1. Bi2CaO4 in No. 59: ML-r2SCAN+U E_f -1.88 eV atom⁻¹
2. Sr5TeSe4 in Cm: ML-r²SCAN E_f -2.27 eV atom⁻¹
3. Au3AlSc2Mg6La6 in No. 162: ML-r²SCAN E_f -0.38 eV atom⁻¹
4. V7Hf8CaO16 in No. 160: ML-vdW-DF-cx E_f -2.58 eV atom⁻¹